# Surrogate-model predictions for known or invented materials (not first-principles results)

Calculations on BiCl₆Sb in P6̄ with ML-r2SCAN+U shifted to the HSE06 gap yield a refractive index at 589 nm (across c) of 2.2.
Calculations on CuH₈N₂O₈S₂ in P4bm with ML-r2SCAN+U+rVV10 shifted to the HSE06 gap yield an onset of direct absorption at 1 per μm of 4.5 eV.
With ML-r2SCAN meta-GGA, we obtain for B₂Co₃NiSr₂ in P3m1 a rms Fermi velocity of 3.4 ×10⁵ m/s.
With ML-r2SCAN meta-GGA, we obtain for Ho₂PtSi₃ in P6₃/mmc a reflectance (dip in reflectance) of 44 %.
Calculations on Ag2TiSnS4 in Pmn21 with ML-HSE06 hybrid DFT yield a refractive index of 2.8.
Calculations on Al₂InLi₆Rb₃S₉ in Pmm2 with ML-r2SCAN meta-GGA yield a vibrational free energy (100 K) of 40 meV/atom.
With ML-r2SCAN meta-GGA, we obtain for Ag₃O₈Sc₃ in R3̄m a daylight through a 10 nm film of 83 %.
Calculations on Mn₄PPt₁₂ in Im3̄m with ML-r2SCAN meta-GGA yield a rms Fermi velocity of 4.1 ×10⁵ m/s.
With ML-r2SCAN meta-GGA, we obtain for AgPt₂Sr₂ in C2/c a reflectance (550 nm) of 44 %.
With ML-r2SCAN+rVV10, we obtain for Fm3̄m TmN (100)/P6₃/mmc InGaO₃ (101̄2) an interface dipole of -2.0 eV.
With ML-r2SCAN shifted to the HSE06 gap, we obtain for Ag₄CuGd₃O₁₈Ti₂W₂ in R3 a refractive index at 589 nm of 2.6.
Calculations on MoNi₈ in I4/mmm with ML-r2SCAN meta-GGA yield a size of the spin polarisation at Fermi level of 49 %.
With ML-r2SCAN+rVV10 with HSE06 band edges, we obtain for Cmcm Y₃Ge₄ (001)/R3̄m Sr₃P₂O₈ (0001) (remark: this method failed a lab check) a hole barrier of 5.3 eV.
Calculations on Ba₂FeH₆ in Fm3̄m with ML-r2SCAN meta-GGA yield a reflectance below the gap of 0.12.
With ML-r2SCAN+rVV10, we obtain for KLi₂PS₄ in I4̄2m a cohesive energy of 3.6 eV/atom.
With ML-r2SCAN with spin–orbit coupling, we obtain for Na5Be2GaO6 in Cmc21 a valence spin splitting of 0.0 meV.